To the reader: each result here is what a machine-learned model estimates the named functional would give, not a calculation or measurement. Some random noise has been added.

Evaluating the E_bind (> 0 is attractive) for neutral defects for interstitial Cl next to interstitial Ni in wurtzite GaN (P63mc) with surrogate HSE06 gives 2.4 eV.
What does surrogate HSE06 give for the binding energy of the complex (neutral defects, energy released on pairing) of the Cl-C pair (Cl_i–C_O) in sinoite (disilicon dinitride oxide)? 3.38 eV.
Estimated complex binding energy for neutral pair from neutral constituents (> 0 is attractive) for the Sc_Ga-Si_Sb associate in zinc-blende GaSb (surrogate HSE06): -0.4 eV.
Result for a Pt_i-P_Zn pair in wurtzite ZnO, surrogate HSE06 level, Eb for neutral pair from neutral constituents (positive if bound): 1.9 eV.
As for Mo in an interstitial position adjacent to Ta in an interstitial position (Mo_{i}–Ta_{i}) in α-quartz germanium dioxide (P3_121, trigonal), the E_bind (neutral pair from neutral constituents, isolated defects minus complex) with surrogate HSE06 comes out at 0.60 eV.
With surrogate HSE06, the binding energy (positive if they attract) (between neutral defects) for Cd on Si's site next to Cu on Si's site in α-quartz SiO2 (P3221) is 1.44 eV.
Evaluating the binding energy (positive if they attract) (between neutral defects) for interstitial Au next to interstitial Ti in CaF2 (Fm-3m) with surrogate HSE06 gives about 3.34 eV.
